Machine-learning estimates, not calculations

At the ML-estimated r2SCAN+rVV10 level, the Ru(0001)/Re-ended ReB$_2$(0001) interface (remark: this method has passed no lab check, and failed one on pairs that react) shows a work of separation of 5.55 J/m².